Rough figures, taken from calculations and perturbed at random

| compound | symmetry | system | theory | remark | result |
|---|---|---|---|---|---|
| wurtzite GaN | P63mc | Sn on Ga's site next to interstitial N | approximate hybrid DFT (HSE06) | - | pair binding energy (Sn_{Ga}⁺ + N_{i}⁺ → (Sn_{Ga}-N_{i})²⁺, energy cost of separating the pair) -1.19 eV |
| β-Ga2O3 | C2/m | C on O's site next to In on Ga's site | approximate hybrid DFT (HSE06) | - | pair binding energy (C_{O}⁻ + In_{Ga}⁰ → (C_{O}-In_{Ga})⁻, energy cost of separating the pair) -0.38 eV |
| 4H-SiC | - | scandium–carbon defect pair (Sc_{Si}–C_{i}) | approximate hybrid DFT (HSE06) | - | pair binding energy (Sc_{Si}⁻ + C_{i}²⁺ → (Sc_{Si}-C_{i})⁺, energy cost of separating the pair) 2.34 eV |
| monoclinic HfO2 | - | calcium–lutetium defect pair (Ca_{Hf}–Lu_{Hf}) | approximate hybrid DFT (HSE06) | the host may rearrange around Ca_Hf–Lu_Hf(+2); the host may rearrange around Ca_Hf(0) | pair binding energy (Ca_{Hf}⁰ + Lu_{Hf}⁺ + h⁺ → (Ca_{Hf}-Lu_{Hf})²⁺, energy cost of separating the pair) 1.01 eV |